# ML estimates for known or invented materials (not first-principles results)

crystal  symmetry  system  method  remark  result
intermetallic Ta$_{6}$MnPt  Pm-3  -  ML-DFT (r2SCAN)  -  plasma energy 3.11 eV
Cs1 O8 P2 Sb1  P-3  Si$_{\mathrm{Sb}}$ defect  ML-r²SCAN with HSE06 band edges  further charges may be stable  (0/-1) defect level above the top of the valence band 2.11 eV
BaZrO$_{3}$ (100) (Pm-3m) on SrTiO$_{3}$ (100) (Pm-3m), lattice match 3  -  -  ML-r²SCAN+rVV10 with HSE06 band edges  -  valence band lineup (BaZrO$_{3}$ measured from SrTiO$_{3}$) -0.27 eV
film of CoSi on AlGaN$_{2}$ (0001)  -  -  ML-r²SCAN with HSE06 band edges  this method failed a lab check  n-type Schottky barrier height 1.66 eV